Surrogate-model predictions

Within ML-estimated HSE06, one Fe atom in an interstitial position and Cu on the Ti sublattice on neighbouring sites in rutile TiO2 [P42/mnm] (remark: shallow levels aren't counted) is found to have a thermodynamic charge transition level (+2/+1) from the valence band of 0.95 eV.

Li at an interstitial site directly beside one H atom in an interstitial position in rock-salt MgO was studied in ML-predicted HSE06 (remark: shallow levels aren't counted), where its E(+2/0) − E_VBM equals 4.29 eV.